At the ML-r2SCAN meta-GGA level, Tl<sub>3</sub>Sr [Cmcm, #63] shows a bulk modulus B of 32.8 GPa. According to ML-r2SCAN+rVV10 with HSE06 band edges, monolayer MoSSe (S side down) on Cd(0001) (remark: this method failed a lab check) has an n-type SBH of 0.17 eV. At the ML-DD-RSH-CAM with spin-orbit coupling level, SnAg<sub>2</sub>K<sub>2</sub>S<sub>4</sub> [P2/c, #13] shows a predicted band gap of 3.09 eV. At the ML model of a learned potential level, amorphous germanium-tellurium-selenium (29 at.% Ge, 11 at.% Te and 60 at.% Se) shows a specific mass of 4.13 g/cm³.